# Output of a DFT surrogate (not simulated directly)

With ML-r2SCAN+rVV10 with HSE06 band edges, we obtain for the NiAl(110)/single-layer WSSe (Se side down) contact (remark: this method failed a lab check) an electron Schottky barrier of 1.1 eV. With ML-r2SCAN+rVV10 with HSE06 band edges, we obtain for the Rh(110)/single-layer GaTe contact (remark: this method failed a lab check) an electron Schottky barrier of 0.9 eV. With ML-r2SCAN+rVV10 with HSE06 band edges, we obtain for the NbC(100)/single-layer MoS₂ contact (remark: this method failed a lab check) an electron Schottky barrier of 0.2 eV. Calculations on monolayer WSSe (Se side down) on Ti2CCl2 with ML-r2SCAN+rVV10 with HSE06 band edges (remark: this method failed a lab check) yield an electron Schottky barrier of 1.5 eV. With ML-r2SCAN+rVV10 with HSE06 band edges, we obtain for the Td-WTe₂/single-layer GaS contact (remark: this method failed a lab check) an electron Schottky barrier of 1.1 eV. With ML-r2SCAN+rVV10 with HSE06 band edges, we obtain for the Re(101̄0)/single-layer PdS₂ contact (remark: this method failed a lab check) an electron Schottky barrier of 1.2 eV. Calculations on monolayer MoS2 on WSi2(110) with ML-r2SCAN+rVV10 with HSE06 band edges (remark: this method failed a lab check) yield an electron Schottky barrier of 0.5 eV. Calculations on the Bi(0001)/single-layer PdS₂ contact with ML-r2SCAN+rVV10 with HSE06 band edges (remark: this method failed a lab check) yield an electron Schottky barrier of 0.4 eV. With ML-r2SCAN+rVV10 with HSE06 band edges, we obtain for monolayer PtSe2 on Y(10-10) (remark: this method failed a lab check) an electron Schottky barrier of 1.5 eV. Calculations on the VTe₂/single-layer BiOI contact with ML-r2SCAN+rVV10 with HSE06 band edges (remark: this method failed a lab check) yield an electron Schottky barrier of 0.0 eV. Calculations on the HfSiS/single-layer SnS contact with ML-r2SCAN+rVV10 with HSE06 band edges (remark: this method failed a lab check) yield an electron Schottky barrier of 1.6 eV. Calculations on the ZrTe₂/single-layer GaSe contact with ML-r2SCAN+rVV10 with HSE06 band edges (remark: this method failed a lab check) yield an electron Schottky barrier of 1.6 eV. Calculations on monolayer GeS on Td-WTe2 with ML-r2SCAN+rVV10 with HSE06 band edges (remark: this method failed a lab check) yield an electron Schottky barrier of 1.6 eV. With ML-r2SCAN+rVV10 with HSE06 band edges, we obtain for the Pb(111)/single-layer WSi₂N₄ contact (remark: this method failed a lab check) an electron Schottky barrier of 0.6 eV. With ML-r2SCAN+rVV10 with HSE06 band edges, we obtain for the PtTe₂/single-layer Bi₂Te₃ contact (remark: this method failed a lab check) an electron Schottky barrier of -0.6 eV. Calculations on the HfN(100)/single-layer PdSe₂ contact with ML-r2SCAN+rVV10 with HSE06 band edges (remark: this method failed a lab check) yield an electron Schottky barrier of 1.0 eV. Calculations on monolayer InSe on Cu(110) with ML-r2SCAN+rVV10 with HSE06 band edges (remark: this method failed a lab check) yield an electron Schottky barrier of 0.2 eV. Calculations on the 1T-TaS₂/single-layer SnO contact with ML-r2SCAN+rVV10 with HSE06 band edges (remark: this method failed a lab check) yield an electron Schottky barrier of 2.8 eV. With ML-r2SCAN+rVV10 with HSE06 band edges, we obtain for the TaS₂/single-layer BiOI contact (remark: this method failed a lab check) an electron Schottky barrier of 1.2 eV. With ML-r2SCAN+rVV10 with HSE06 band edges, we obtain for the Ta₂Se/single-layer MoTe₂ contact (remark: this method failed a lab check) an electron Schottky barrier of 0.3 eV. Calculations on monolayer ZrSe2 on TaSe2 with ML-r2SCAN+rVV10 with HSE06 band edges (remark: this method failed a lab check) yield an electron Schottky barrier of 0.6 eV. Calculations on the NiSi₂(111)/single-layer α-In₂Se₃ (octahedral In down) contact with ML-r2SCAN+rVV10 with HSE06 band edges (remark: this method failed a lab check) yield an electron Schottky barrier of -0.4 eV. Calculations on the Zr(0001)/single-layer antimonene contact with ML-r2SCAN+rVV10 with HSE06 band edges (remark: this method failed a lab check) yield an electron Schottky barrier of 0.9 eV. Calculations on monolayer MoSSe (Se side down) on Rh(100) with ML-r2SCAN+rVV10 with HSE06 band edges (remark: this method failed a lab check) yield an electron Schottky barrier of 1.0 eV.